crystal  symmetry  system  method  remark  result
Y2ZrGeTe6  C2  at 300 K  ML-r2SCAN+rVV10  -  isotopically pure lattice thermal conductivity 1.08 W/m-K
Y2Al9Fe24Rh14  I4/mmm  (105) surface  ML-r²SCAN  -  vacuum work function 4.20 eV
GaAs0.25P0.75/MgS on Ge(110)  -  -  ML-HSE06+SOC  this method failed a lab check  valence band offset Ev(GaAs0.25P0.75) − Ev(MgS) 2.38 eV
orthorhombic Ti3Zr7O20  Cmmm, no. 65  Va_Ti  ML-HSE06  further charges may be stable  transition level ε(+/0) measured from the VBM 1.03 eV
orthorhombic FeSe2 (010) deposited on InSe (0001) (P63/mmc)  -  -  ML-r2SCAN+rVV10 with HSE06 band edges  -  valence band offset Ev(FeSe2) − Ev(InSe) 0.25 eV
Sr0.5Pb0.5Hf0.25Ti0.75O3/Ba0.5Sr0.5TiO3 on PbHfO3(001)  -  -  an ML model of a dielectric-dependent hybrid+SOC  this method failed a lab check  valence band offset Ev(Sr0.5Pb0.5Hf0.25Ti0.75O3) − Ev(Ba0.5Sr0.5TiO3) 0.43 eV
non-crystalline Ga0.95Sc0.05O0.93N0.38  -  -  ML-r²SCAN  a learned potential made the glass  ε(0) 12.6
Sn-terminated CaSnO3 (010) (orthorhombic perovskite structure)–W (110) interface  -  -  ML-r2SCAN+rVV10 with HSE06 band edges  -  φBn 0.81 eV
amorphous B75Mg17Zr8 oxide  -  -  ML-r²SCAN  a learned potential made the glass  ε(0) 5.75
non-crystalline Se45S34Si16Ge5  -  -  an ML model of a learned potential  -  specific mass 2.80 g/cm³
Sn3Nb gate on a-HfO2  -  -  ML-r²SCAN  a learned potential made the glass  work of separation with slabs frozen at the interface geometry 0.52 J/m^2
orthorhombic Hf2Fe3Ge2IrW3  Pmmm, no. 47  -  ML-r2SCAN+rVV10  -  ΔEf -0.22 eV per atom
Pbam Bi2Al4O9(001) on Im-3 IrAs3(100)  -  -  ML-r2SCAN+rVV10 with HSE06 band edges  -  valence band offset Ev(Bi2Al4O9) − Ev(IrAs3) -2.69 eV
orthorhombic Ga2PdSn6  Cmmm, no. 65  -  ML-r²SCAN  -  ΔEf 0.01 eV per atom
interface between ScZn12 and InAlP2 (001)  -  -  ML-r²SCAN  -  interface energy per unit area 0.42 J/m^2
zircon-type HfSiO4 (100) deposited on hexagonal CuScO2 (11-20)  -  -  ML-r2SCAN+rVV10 with HSE06 band edges  -  valence band offset Ev(HfSiO4) − Ev(CuScO2) -2.71 eV
non-crystalline Te53Sb41Ge6  -  -  ML-r2SCAN with HSE06's shift  a learned potential made the glass; this method failed a lab check  estimated Eg (Tauc) 0.58 eV
AgCrSe2  R3m  (11-20) surface, from the bulk band edges  ML-HSE06  -  ionisation energy 5.69 eV
K2Mn2VPO9  P21/c  K and P on each other's sites, charge: 0  ML-r²SCAN  -  ΔE for site exchange of a nearby atom pair 5.37 eV
PbBi2S4 in bilayer form  -  -  ML-r2SCAN+rVV10  this method failed a lab check  work of separation W_sep 0.280 J/m^2
tetragonal Zn6SeS5  I-4m2, no. 119  -  ML-HSE06  -  high-frequency dielectric constant 5.33
trigonal CdTiSnS4Cl2  P3m1, no. 156  -  ML-r2SCAN+rVV10  without LO-TO splitting  maximum zone-center phonon frequency (no LO-TO splitting) 379 cm-1
Y2FeC2  Pnma  -  ML-r²SCAN  -  intraband plasma frequency 1.98 eV
non-crystalline Se84S16  -  -  an ML model of a learned potential  -  specific mass 3.75 g/cm³
trigonal InHfTaO6  P-31c, no. 163  -  ML-GW (G0W0@r2SCAN)  -  estimated energy band gap 5.26 eV
Cu3Ru gate on a-ZrO2  -  -  ML-r²SCAN  a learned potential made the glass; this method failed a lab check  eWF 4.12 eV
hexagonal Mg2NBr  P63/mmc, no. 194  -  ML-r2SCAN+rVV10  -  conduction-band effective mass 0.28 m₀
Ge4SiSe6  Cc  -  ML-r2SCAN+rVV10  -  εs 15.4
AgInS2  P63mc  (11-21) surface  ML-r²SCAN  -  surface energy 0.39 J/m^2
HfTa2C  Cmmm  -  ML-r²SCAN  -  estimated energy band gap 0.00 eV
β-Lu2Si2O7 (110)/rock-salt LiF (100) junction  -  -  ML-r2SCAN+rVV10  this method failed a lab check  W_sep 0.74 J/m^2
tetragonal Sr3Al12In8Pd(110) slab  I4/mmm, no. 139  -  ML-r²SCAN  -  surface energy 0.69 J/m^2